Surrogate-model predictions

formula; space group; case; functional; remark; result
3C-SiC; -; single C atom replacing Si with a single Ru atom replacing Si as its nearest neighbour; estimated HSE06; -; charge-neutral pair binding energy 0.25 eV
HfO2; P21/c; C migration by the vacancy mechanism, monoclinic, on O's site, paired with a vacancy of O, charge -2; estimated r2SCAN; -; hopping barrier for long-range diffusion 3.2 eV
monoclinic ZrO2; -; 1NN complex of one Fe atom in place of a host Zr atom with a single Zr vacancy; ML-HSE06; shallow levels aren't counted; -3/-5 thermodynamic level (from VBM) 2.32 eV
hexagonal GaN; -; interstitial O atom and the Cl-on-N substitution on neighbouring sites; ML-HSE06; -; association energy for Cl_N(+2) + O_i(-2) → Cl_N–O_i(0) 2.48 eV
bixbyite In2O3; Ia-3, #206; defect pair of a substitutional Ge impurity at the In site and a vanadium interstitial defect; estimated HSE06; -; pair binding energy for Fermi level at the host's own trapped hole's level (positive means attraction) -0.59 eV
low quartz (SiO2); -; As_O-N_O complex; ML-HSE06; shallow levels aren't counted; -1/-2 transition level relative to the CBM (downward) 2.49 eV
diamond cubic Si; Fd-3m; tungsten on the silicon site next to a manganese interstitial; surrogate HSE06; -; reaction energy gain for W_Si(0) + Mn_i(+1) → W_Si–Mn_i(+1) 0.99 eV
β-Ga2O3; -; nearest-neighbour configuration of one Ca atom in place of a host Ga atom and the Ga vacancy; ML-predicted HSE06; -; complex binding energy with E_F at the host's own trapped hole's level 1.59 eV